Compound; Space group; System; Functional; Remark; Result
ordered Al₁.₅In₀.₅Mg; P4/mmm; -; ML-DFT (r2SCAN); -; plasma frequency 9.1 eV
ordered MgZr₀.₅Hf₀.₅; P4/nmm; -; ML-DFT (r2SCAN); -; predicted E_g 0.0 eV
CrB-type VB(111) with a RuAl(110) overlayer; -; -; ML-r2SCAN+rVV10; this method failed a lab check; ideal work of separation (W_sep) 4.7 J/m^2
Si-Zn-O-N glass (cation ratio Si:Zn = 54:46, N/(N+O) = 0.18); -; -; ML-r2SCAN with HSE06's shift; "a learned potential made the glass; this method failed a lab check"; predicted Tauc optical gap 4.0 eV
monolayer ZrS₃ supported on W(110); -; -; ML-r2SCAN+rVV10 with HSE06 band edges; this method failed a lab check; electron Schottky barrier 0.0 eV
Au₄Sn₉Ag₉In₂Ba₉; P3̄m1; -; ML-DFT (r2SCAN); -; formation energy from the elements -0.6 eV per atom
Y₅Ge₆; Cmcm; -; ML-DFT (r2SCAN); -; formation energy from the elements -0.9 eV per atom
β-NaFeO2-type LiGaO₂(100) with a K(110) overlayer; -; -; ML-r2SCAN+rVV10; this method failed a lab check; ideal work of separation (W_sep) 1.1 J/m^2
(010)-oriented BeGa₂Sc₂Pd₅ surface; Cmmm; -; ML-RPBE; -; H adsorption energy (RPBE) 0.0 eV
WRu₂O₆; P4̄2₁m; -; ML-DFT (r2SCAN); -; predicted E_g 0.0 eV
GaAsSb (Sb fraction 0.1875)/Al₀.₂₅Ga₀.₇₅As₀.₂₅P₀.₇₅ heterojunction grown on AlAs₀.₄₃₇₅P₀.₅₆₂₅(001); -; -; ML-HSE06 + SOC; this method failed a lab check; electron barrier from GaAs₀.₈₁₂₅Sb₀.₁₈₇₅ into Al₀.₂₅Ga₀.₇₅As₀.₂₅P₀.₇₅ 0.0 eV
PbSnTeSe; R3m; -; ML-HSE06+D3; -; total (electronic + ionic) dielectric constant 124
CrInPdO₆; Pm; -; ML-hybrid DFT (HSE06); -; ε_∞ 8
Ga₃TiHf₃; P6mm; -; ML-r2SCAN, quasi-harmonic to first order; -; average linear CTE at room temperature (r2SCAN) 9 ppm/°C
Ni2Ag8IrPd; Imm2; -; ML-DFT (r2SCAN); -; predicted E_g 0.0 eV
MoGaTe₂; P1̄; -; ML-r2SCAN+rVV10; -; formation energy from the elements -0.2 eV per atom
Y6Mg5Ge; Cmmm; (041) surface; ML-RPBE; -; H adsorption energy (RPBE) -0.9 eV
Sc₂LiNaO₄; P3; -; ML-r2SCAN+rVV10; -; electron band mass 1.7 m_e
Sr4GeAs4; P42/nmc; -; ML-DFT (r2SCAN); -; r2SCAN high-frequency relative permittivity 9
monolayer PbI₂ supported on Ag(110); -; -; ML-r2SCAN+rVV10; -; unrelaxed separation energy per unit area 0.4 J/m^2
MoFeO₃; P6₃/mmc; -; ML-r2SCAN+U; -; total (electronic + ionic) dielectric constant 21
Pt₅Pd₂Nb; I4/mmm; -; ML-DFT (r2SCAN); -; ρ(300 K) 27 uOhm cm
ZrGeTe3; Fdd2; -; ML-r2SCAN and r2SCAN+rVV10; -; total (electronic + ionic) dielectric constant 31
Tl2CoF6; F-43m; Tl on Co's site; ML-r2SCAN with HSE06 band edges; further charges may be stable; charge-state transition level (0/-) referenced to the VBM 1.7 eV